Q: What does ML-r²SCAN give for Y₆GaBi₅As₂ (space group No. 139)?
A: The phonon-limited resistivity at 300 K is 50 μΩ cm.

Q: What does ML-r²SCAN give for La₃Mg₃TiAl₁₇ (space group No. 5)?
A: The phonon-limited resistivity at 300 K is 37.4 μΩ cm.

Task: estimate the ML-GGA-PBEsol result for La₄Eu₃Ir₆Ru₁₀ (space group No. 191).
Answer: phonon-limited resistivity at 300 K 82 μΩ cm

Task: estimate the ML-r²SCAN result for Zn₆NiRu (space group No. 111).
Answer: phonon-limited resistivity at 300 K 17.2 μΩ cm

Task: estimate the ML-r²SCAN result for MgGe₂ (space group No. 191).
Answer: phonon-limited resistivity at 300 K 17.2 μΩ cm

Task: estimate the ML-r²SCAN result for MgCoSn (space group No. 189).
Answer: phonon-limited resistivity at 300 K 53 μΩ cm

Q: What does ML-r²SCAN give for LaRhGa₆ (space group No. 123)?
A: The phonon-limited resistivity at 300 K is 22.0 μΩ cm.

Task: estimate the ML-r²SCAN result for BaSr₃Ir (space group No. 36).
Answer: phonon-limited resistivity at 300 K 48 μΩ cm